Estimates, from a fitted model

# ML-estimated refractive index
ordered MgSe0.5S1.5 (space group P-3): 2.34
PrBrS (space group P4/nmm): 2.30
Be3Fe2Si6O18: 1.68
TlI2Cl5: 2.09
EuH4CF3 (space group Pm-3m): 1.58
OsF4 (osmium tetrafluoride): 1.94
Ho2W3O12: 1.95
CsSc2HgF9: 1.50
NiZnSnO4: 2.02
HgH2 (mercury(II) hydride): 2.13
Na6W2ClO8F (space group Fm-3m): 1.59
BrH4H2BiO4 (space group I-42d): 1.81
Fe3BiH6PbSO14: 2.08
SbI2F6 (space group C2/m): 1.75
LiDyP2H2CO7: 1.66
Sr0.0005Ca0.0055Zn0.97Al0.01Cd0.014CO3: 1.79